{"compound": "IPrTe", "space_group": "Pmmn, No. 59", "system": "hydrogen interstitial", "method": "ML-r2SCAN+rVV10, against HSE06's band edges", "remark": "4f levels left out", "deepest defect energy level (above the VBM or below the CBM, whichever is closer) [eV]": 0.9}